Estimates, from a fitted model

For each compound: ML-estimated temperature of fusion [kelvin]; ML-estimated formation energy [eV/at.]; ML-estimated total thermal conductivity [W/(m K)]; ML-estimated Debye temperature [K]; ML-estimated highest phonon frequency ω_max [cm⁻¹]
cubic Rb2MoI6 (Fm-3m): 770 -0.93 0.60 104 214
BaPd: 1200 -0.58 1.37 159 139
FeBiI6: 660 -0.35 0.52 110 190
Cs0.83K0.17Cl: 880 -2.29 0.65 165 139
TlMn2S2: 1300 -0.79 2.08 201 329
Sc2CI2: 1500 -1.19 3.44 253 618
MnNb3Ga3Se9: 1200 -0.85 1.47 220 321
P2Au: 1100 -0.13 2.69 284 485
Li2SiSe3: 940 -1.03 2.29 243 493
La2Sn: 1800 -0.72 3.06 198 132
Ho26Ge9Ru8: 1600 -0.72 1.15 227 223
trigonal Ni(IO4)2 (P-3m1): 780 -0.39 3.50 300 874
hexagonal Ir3O (P63/mmc): 1900 0.00 24.5 313 415
Mo5Br2: 1600 -0.17 8.9 244 292
YbSm3Zn9P10: 1600 -0.82 2.51 336 342
Ba3Zr4Fe3Te2Se7: 1700 -1.44 0.94 226 263